Crystal, Space group, Case, Method, Remark, (+/0) CTL above the VBM [eV]
magnesium gallium rhodium oxide Mg₃Ga₄Rh₂O₁₂, P1̄, Fe substitutional on Mg (Fe_Mg), ML-r2SCAN with HSE06 band edges, further charges may be stable, 2.02
BeSiAsP, Cc, Se on P's site, ML-r2SCAN with HSE06 band edges, further charges may be stable, 1.60
hafnium zirconium oxide Hf₇ZrO₁₆, P1, O vacancy defect (Vac_O), ML-HSE06, further charges may be stable, 4.09
Ba1 Ca1 O2 Se2 Zn2, P3m1, N substitutional on O (N_O), ML-HSE06, further charges may be stable, 0.43
GaAlO3, R32, N on O's site, ML-r2SCAN with HSE06 band edges, further charges may be stable, 1.49
BeAlSiAs3, C2, Be vacancy, ML-r2SCAN with HSE06 band edges, further charges may be stable, 0.22
orthorhombic Ru₂Si₃, -, As substitutional on Si (As_Si), ML-HSE06, further charges may be stable, 1.07
GaAl4P5, Imm2, Pm on Ga's site, ML-r2SCAN with HSE06 band edges, further charges may be stable; 4f levels left out, 0.08
Al1 O3 P1 Sr3, P6₃/mmc, P vacancy defect (Vac_P), ML-r2SCAN with HSE06 band edges, further charges may be stable, 2.47
magnesium beryllium oxide Mg₂BeO₃, P3̄m1, Al substitutional on Mg (Al_Mg), ML-DD-RSH-CAM, further charges may be stable, 8.37
scheelite CaWO₄, -, interstitial H atom (Hᵢ), ML-DD-RSH-CAM, further charges may be stable, 5.06
B1 AlN, -, I substitutional on N (I_N), ML-HSE06, further charges may be stable, 4.41